Estimates from a network trained on simulations for known or invented materials (not calculations):

* amorphous boron lithium silicon oxide (B0.56Li0.33Si0.11O1.225): ML-r2SCAN+rVV10 (remark: a learned potential made the glass) Young's modulus 50.6 GPa